# Machine-learning estimates for materials that may not exist (not simulated directly)

When a-W–B–O–H (22 at.% W, 18 at.% B, 11 at.% O and 49 at.% H, density 2.432 g/cm³) is calculated with ML-r²SCAN+rVV10 (remark: a learned potential made the glass), the Young's modulus E is 228 GPa.
We ran ML-r²SCAN+rVV10 on a-Si-Al-P-O-N (cation ratio Si:Al:P = 53:30:17, N/(N+O) = 0.24) (remark: a learned potential made the glass) and found that its Young's modulus E is 115 GPa.
We ran ML-r²SCAN+rVV10 on a-ZnGeSnOx (Zn:Ge:Sn = 40:38:22) (remark: a learned potential made the glass) and found that its Young's modulus E is 91 GPa.
When a-As–Se (7 at.% As and 93 at.% Se) is calculated with ML-r²SCAN+rVV10 (remark: a learned potential made the glass), the Young's modulus E is 12 GPa.
When a-TaZnBiOx (Ta:Zn:Bi = 74:15:11) is calculated with ML-r²SCAN+rVV10 (remark: a learned potential made the glass), the Young's modulus E is 88 GPa.
We ran ML-r²SCAN+rVV10 on a-Si-Ca-O-N (cation ratio Si:Ca = 79:21, N/(N+O) = 0.31) (remark: a learned potential made the glass) and found that its Young's modulus E is 104 GPa.
We ran ML-r²SCAN+rVV10 on a-Ge–As–Se–S (7 at.% Ge, 6 at.% As, 73 at.% Se and 14 at.% S) (remark: a learned potential made the glass) and found that its Young's modulus E is 12 GPa.
We ran ML-r²SCAN+rVV10 on a-Si–Se (61 at.% Si and 39 at.% Se) (remark: a learned potential made the glass) and found that its Young's modulus E is 44 GPa.